The following values are all machine-learning estimates of the named functional's results, rather than calculations or measurements. Some random noise has been added.

Going by ML-DFT-r2SCAN, the bulk-to-interface transfer energy (dopant energy at the best interface site minus that in the semiconductor) for substitutional sulfur on the Ge site at the interface between scandium monosilicide (CrB type) and germanium(001) (remark: an idealized interface) should be -3.29 eV.
For the pairing energy for neutral defects (energy released on pairing) for Cu on Si's site next to Zn on Ge's site in zinc-blende SiGe (F-43m, an ordered alloy), the ML-DFT-HSE06 value is 1.2 eV.
Applied to an As–Be defect pair (As_{O}–Be_{Sc}) in cubic scandium(III) oxide, ML-DFT-HSE06 gives the association energy for neutral defects (> 0 is attractive) as about 2.8 eV.
Turning to a vacancy of La next to Sb on O's site in rhombohedral LaAlO3 (R-3c), the ML-DFT-HSE06 association energy (neutral pair from neutral constituents, energy cost of separating the pair) amounts to 7.17 eV.
System: an interface holding an amount of sulfur equivalent to 0.42 ML between titanium nitride (001) and pseudobrookite-structured tantalum(V) nitride (110) (remark: this method failed its lab check); functional: ML-r2SCAN+rVV10; work of separation (relaxed separated slabs minus the joined interface, per unit area, with the impurity on its preferred side): about 1.0 J/m².
For the cadmium–tin complex (Cd<sub>Si</sub>–Sn<sub>Ge</sub>) in zinc-blende Si<sub>0.5</sub>Ge<sub>0.5</sub> (an ordered alloy), the binding energy for neutral pair from neutral constituents (positive = bound) at the ML-DFT-HSE06 level of theory is about 0.1 eV.
Note that the ML-r2SCAN+rVV10 work of adhesion (energy per area to part the interface into relaxed surfaces, leaving the impurity where the energy is lower) for the nickel(111)-on-fluorite-structured barium fluoride (111) interface carrying an amount of oxygen equivalent to 1/2 ML (remark: this method failed a lab check: a work of adhesion's change between two substrates) is 0.57 J/m².
Based on ML-DFT-r2SCAN, the best-site segregation energy for the sodium interstitial at the boundary between silicon(111) and a film of V$_3$B$_2$ (remark: an idealized interface) is estimated at -1.69 eV.
Entry for an interface holding 4.1e14 atoms/cm² of zirconium between thallium(0001) and C40-structured tantalum disilicide (10-11) (remark: this method has passed no lab check, and failed one on pairs that react): ML-r2SCAN+rVV10 film-substrate work of separation (including relaxation, with the impurity remaining on the surface where it is more stable) = 1.40 J/m².
